We used a machine-learned model to estimate what the named method would give for every value below; these are not calculations or measurements. Some random noise has been added.

Modelling the H interstitial at the interface between PtGe₂ and Ge(111) (remark: an idealized interface) with estimated r²SCAN, one finds that the minimum segregation energy (interface minus semiconductor interior, at the most favourable site) is -1.1 eV.
Based on estimated r²SCAN, the segregation energy for Be substituting for Si where YNi (relaxed from COD 2106095) meets Si(100) (remark: an idealized interface) is estimated at about -2.11 eV.
Estimated r²SCAN | Se substituting for Ge at the junction of YSi and Ge(100) (remark: an idealized interface) | best-site segregation energy (interface minus semiconductor interior) | about -3.4 eV
Note that the estimated r²SCAN segregation energy (best interface site versus semiconductor bulk, negative values favour pile-up) for substitutional Se on the Si site at the interface of SiGe(110) with an overlayer of V (remark: an idealized interface) is -2.5 eV.
Estimated r²SCAN | Al occupying one Si site sitting between the Cr film and the Si(111) surface (remark: an idealized interface) | segregation energy (minimum dopant energy over interface sites minus its energy within the semiconductor) | about -1.36 eV
For the segregation energy (energy change on moving the dopant from inside the semiconductor to its most stable interface site) of Ta at an interstitial site at the plane of contact between Rh and Si(111) (remark: an idealized interface), estimated r²SCAN yields -1.68 eV.
For reference, the estimated r²SCAN segregation energy (energy change on moving the dopant from inside the semiconductor to its most stable interface site) for In on a host lattice site at the interface that SiGe(100) forms with NiSi₂ (remark: an idealized interface) is about -0.3 eV.
The bulk-to-interface segregation energy obtained with estimated r²SCAN for one C atom in place of a host Si atom where Si₀.₆Ca₀.₄O₁.₁₆N₀.₂₉ meets SiGe(100) (remark: an idealized interface; a learned potential made the glass) is about -1.2 eV.
In this work, the segregation energy (energy change on moving the dopant from inside the semiconductor to its most stable interface site) for ScSi on Si(111) with interstitial Nb at the interface (remark: an idealized interface) at the estimated r²SCAN level is -1.94 eV.
Method: estimated r²SCAN; property: interface segregation energy; structure: one Nb atom in an interstitial position at the interface that Si(100) forms with YIr (remark: an idealized interface); value: about -1.3 eV.
For an extra vanadium atom between lattice sites at the interface that Si(111) forms with Yb (fcc) (remark: an idealized interface), we find the estimated r²SCAN interfacial segregation energy to be about -1.3 eV.
Estimated r²SCAN puts the solute segregation energy (energy with the dopant at its preferred interface site less that with it in the semiconductor) for one Fe atom in an interstitial position at the interface that Si₃Ge(001) forms with Y₂Zr₂O₇ (remark: an idealized interface; a learned potential made the glass) at -0.54 eV.
In this work, the energy of segregation (dopant at the optimal interface site minus dopant in the semiconductor) for a single Co interstitial at the plane of contact between Hf₀.₆Mg₀.₄O₁.₆ and Si(100) (remark: an idealized interface; a learned potential made the glass) at the estimated r²SCAN level is 0.35 eV.
Within the estimated r²SCAN approximation, the interfacial segregation energy for C at an interstitial site at the interface of Zn (hcp) on Si(111) (remark: an idealized interface) takes the value about -1.08 eV.
At the estimated r²SCAN level, the segregation energy (best interface site versus semiconductor bulk, negative values favour pile-up) for Te occupying one Ge site located at the Ge(110)/VGe₂ boundary (remark: an idealized interface) is about -2.4 eV.
Evaluating the interface segregation energy (referenced to the dopant inside the semiconductor, negative if the best interface site attracts it) for Zn on a host lattice site at the Hf₄CuSi₄/Si(110) interface (remark: an idealized interface) with estimated r²SCAN gives -1.8 eV.
Question: For an interstitial Co atom located at the Ge(100)/CoSi₂ boundary (remark: an idealized interface), what is the interface segregation energy (lowest-energy interface site minus semiconductor bulk site) in estimated r²SCAN? Answer: -3.28 eV.
The entry for Sc at an interstitial site sitting between the Lu₃Si₅ (AlB2 type with ordered vacancies) film and the Si(111) surface (remark: an idealized interface) records the estimated r²SCAN segregation energy per atom (most stable interface position minus a position inside the semiconductor) as -0.3 eV.
